# Machine-learning estimates for possibly hypothetical materials (not first-principles results)

[ML-r2SCAN+rVV10 with HSE06 band edges] Cu (001)/HfGeO4 (112): electron barrier = 2.85 eV
[ML-r2SCAN+rVV10 with HSE06 band edges] CuZn (110)/LaScO3 (010): electron barrier = 3.01 eV
[ML-r2SCAN+rVV10 with HSE06 band edges] V (110)/Ca-terminated CaSnO3 (010): electron barrier = -0.06 eV
[ML-r2SCAN+rVV10 with HSE06 band edges] Ta (110)/ZnO (10−10): electron barrier = -0.27 eV
[ML-r2SCAN+rVV10 with HSE06 band edges] CoAl(110) on La2SiO5(−101) (X1 oxyorthosilicate structure): electron barrier = 2.70 eV
[ML-r2SCAN+rVV10 with HSE06 band edges] W (110)/YVO4 (100): electron barrier = 0.39 eV
[ML-r2SCAN+rVV10 with HSE06 band edges] Ti (0001)/SnO2 (101): electron barrier = -0.16 eV
[ML-r2SCAN+rVV10 with HSE06 band edges] Pd(001) on LaPO4(001) (monazite structure): electron barrier = 3.88 eV
[ML-r2SCAN+rVV10 with HSE06 band edges] CuAu (101)/PbWO4 (101): electron barrier = 2.18 eV
[ML-r2SCAN+rVV10 with HSE06 band edges] Co (0001)/Ta2O5 (110): electron barrier = 1.75 eV
[ML-r2SCAN+rVV10 with HSE06 band edges] Cu (111)/BaWO4 (101): electron barrier = 2.95 eV
[ML-r2SCAN+rVV10 with HSE06 band edges] Cu (111)/α-cristobalite-structured SiO2 (001): electron barrier = 3.45 eV
[ML-r2SCAN+rVV10 with HSE06 band edges] Sr (001)/Ta3N5 (110): electron barrier = 0.08 eV
[ML-r2SCAN+rVV10 with HSE06 band edges] Ce (001)/SrF2 (111): electron barrier = 1.79 eV
[ML-r2SCAN+rVV10 with HSE06 band edges] Cu3Au (111)/Sc2Si2O7 (111): electron barrier = 2.34 eV
[ML-r2SCAN+rVV10 with HSE06 band edges] Ba (110)/ScPO4 (100): electron barrier = 1.07 eV
[ML-r2SCAN+rVV10 with HSE06 band edges] Ir (111)/LaInO3 (010): electron barrier = 2.16 eV
[ML-r2SCAN+rVV10 with HSE06 band edges] Ag(001) on BaO(001) (rock salt structure): electron barrier = 1.80 eV
[ML-r2SCAN+rVV10 with HSE06 band edges] CuAu (101)/ZnWO4 (010): electron barrier = 0.89 eV
[ML-r2SCAN+rVV10 with HSE06 band edges] Ir (001)/GaPO4 (01−12): electron barrier = 2.81 eV
[ML-r2SCAN+rVV10 with HSE06 band edges] K(110) on Al2O3(0001) (corundum structure): electron barrier = 2.90 eV
[ML-r2SCAN+rVV10 with HSE06 band edges] Pt3Sn(111) on Li2SiO3(100) (lithium metasilicate structure): electron barrier = 3.95 eV
[ML-r2SCAN+rVV10 with HSE06 band edges] V (110)/GaPO4 (01−12): electron barrier = 2.31 eV
[ML-r2SCAN+rVV10 with HSE06 band edges] TiAl(101) on GeO2(0001) (quartz structure): electron barrier = 0.61 eV